Surrogate-model predictions

ML-r²SCAN+rVV10 gives ThTe (110)/InSb (110) (remark: this method failed a lab check: work of separation) a work of separation W_sep of 1.08 J m-2.